Estimates for ideal, clean interfaces

[ML-estimated r2SCAN+rVV10] Ce(111) on IrO2(110) (rutile structure) (remark: this method has passed no lab check, and failed one on pairs that react): W_sep = 5.27 J/m2
[ML-estimated r2SCAN+rVV10] platinum ditelluride (0001) (P-3m1)/RbHoO2(0001) (R-3m) interface (remark: this method failed a lab check: work of separation): W_sep = 0.3 J/m2
[ML-estimated r2SCAN+rVV10] film of indium(101) on Mg-terminated cubic perovskite-type potassium magnesium fluoride (001) (remark: this method failed a lab check: a work of adhesion's change between two substrates): W_sep = 0.31 J/m2
[ML-estimated r2SCAN+rVV10] Pm-3m ThTe(100) on F-43m BeTe(110) (remark: this method failed a lab check: work of separation): W_sep = 2.09 J/m2
[ML-estimated r2SCAN+rVV10] dirhodium phosphide (111) (Fm-3m)/lanthanum bromide (10-10) (P63/m) interface (remark: this method failed a lab check: work of separation): W_sep = 0.46 J/m2
[ML-estimated r2SCAN+rVV10] SrMg(110) (Pm-3m)/tantalum digermanide (0001) (P6222) interface: W_sep = 1.89 J/m2
[ML-estimated r2SCAN+rVV10] I4/mcm Cr5B3(101) on P-3m1 Ta2C(01-11): W_sep = 5.16 J/m2
[ML-estimated r2SCAN+rVV10] platinum(II) sulfide (100) (P42/mmc)/RbHoS2(0001) (R-3m) interface: W_sep = 0.74 J/m2
[ML-estimated r2SCAN+rVV10] iron monosilicide (110) (P213)/barium orthoplumbate (001) (I4/mmm) interface: W_sep = 2.01 J/m2
[ML-estimated r2SCAN+rVV10] PtCoO2(0001) (R-3m)/Zr3O(0001) (R-3c) interface: W_sep = 6.95 J/m2
[ML-estimated r2SCAN+rVV10] scandium oxysulfide (0001) (P63/mmc)/lead selenide (110) (Fm-3m) interface: W_sep = 0.44 J/m2
[ML-estimated r2SCAN+rVV10] aluminum(100) (Fm-3m)/SrAgP(10-12) (P63/mmc) interface (remark: this method failed a lab check: work of separation): W_sep = 1.39 J/m2